According to ML-r2SCAN with hybrid band edges, a-La₀.₉Be₀.₁O₁.₂₄N₀.₁₄ in contact with GaN (remark: a learned potential made the glass; this method failed a lab check) has an electron barrier of 1.26 eV.
According to ML-DFT-r2SCAN, the (010) surface of Ca₂LiO₆Ta (P2₁/m) has a surface energy of 0.85 J/m².
At the ML-DFT-HSE06 level, Mo₂O₁₁Ta₂ (R3̄m) shows an electronic permittivity of 4.00.
At the ML-DFT-r2SCAN level, 52.5TiO₂–35.8SiO₂–11.7Y₂O₃ glass (mol%) (remark: a learned potential made the glass) shows a formation energy of -3.14 eV/atom.
According to ML-DFT-HSE06, nitrogen incorporated on the sulfur sublattice in calcium monosulfide (Fm3̄m) (remark: further charges may be stable) has a transition level above valence band (+1/0) of 0.60 eV.
According to ML-r2SCAN on a learned potential's paths, Y migration by the interstitial mechanism in YAlO3 (Pm-3m) (charge: 3, path: the easiest) has a migration barrier of 1.69 eV.
According to ML-DFT-r2SCAN, dilute-limit Y incorporation in fcc nickel has a heat of solution from its element of 0.74 eV.
According to ML-r2SCAN+rVV10, Ag₂Cl₈OsPb (P1̄) has a mean electron mass of 10.2 electron masses.
According to ML-r2SCAN+U, Ca5Pb9MnZr9O33 (P-6) has a hole mass of 13.7 m_e.
According to ML-r2SCAN+U, BrFeO₈W₂ (C2/c) has a shear modulus of 44.2 GPa.
At the ML-r2SCAN+rVV10 with HSE06 band edges level, BaO(100) (Fm3̄m)/CuScO₂(101̄0) (P6₃/mmc) shows a valence offset (film less substrate) of -0.17 eV.
At the ML-r2SCAN with HSE06 band edges level, nickel incorporated on the magnesium sublattice in CdMgSe₂ (I4̄2d) (Δμ at the growth limit of lowest defect ΔHf) (remark: further charges may be stable) shows a formation energy with Fermi level in mid gap of 0.62 eV.
At the ML model of a dielectric-dependent hybrid + spin-orbit coupling level, the K₀.₅Na₀.₅TaO₃–K₀.₅Ag₀.₅NbO₃ heterointerface, pseudomorphic on LaSc₀.₂₅In₀.₇₅O₃(001) (remark: this method failed a lab check) shows an electron barrier from the first layer into the second of -0.66 eV.
At the ML-r2SCAN with hybrid band edges level, a-Ti₀.₆Be₀.₄O₁.₆ in contact with GaN (remark: a learned potential made the glass; this method failed a lab check) shows an electron barrier of 0.82 eV.
At the ML-HSE06 + spin-orbit coupling level, the In₀.₄₃₇₅Ga₀.₅₆₂₅As–AlAs₀.₈₇₅P₀.₁₂₅ heterointerface, pseudomorphic on AlAs₀.₈₇₅P₀.₁₂₅(001) (remark: this method failed a lab check) shows a hole barrier from the first layer into the second of 0.80 eV.
According to ML-r2SCAN+rVV10, the (101̄4) surface of Ba₂BiLiSe (P6₃/mmc) has an ionization potential of 3.30 eV.